Estimates, from a fitted model

Columns: ML-estimated volume per atom V₀ [Å³]; ML-estimated formation enthalpy [eV/atom]
Zn3VH3Se2O11, 11.71 -1.5
AgSn2Br5, 29.6 -0.76
BIr4, 12.77 -0.13
Cs4K3Sc2NbF18, 18.75 -3.5
CaSiMoO5, 11.90 -2.8
Al0.97In0.03P, 20.7 -0.79
BeLi2S4Si (Pc, No. 7), 17.70 -1.3
LuCoGe2, 16.86 -0.61
ErHF, 12.80 -2.2
SrErAgS3, 22.7 -1.8
KAl5Si2O12, 11.01 -3.3
CaSc2Sn2, 25.9 -0.75
CsTa4Br11, 28.2 -1.2
K3MoClO4, 20.6 -2.2
Pr16Al10Cu3, 26.2 -0.40
Ba6Sm3Gd3Bi2Se18, 29.8 -1.9